compound  space group  functional  result
ZnIrPdSn2  P21/m  ML-r2SCAN  absorptive part of the interband relative permittivity at 1.25 eV 26
Pd8Ni2Ga  C2/m  ML-r2SCAN  reflectance at a wavelength of 633 nm 68 %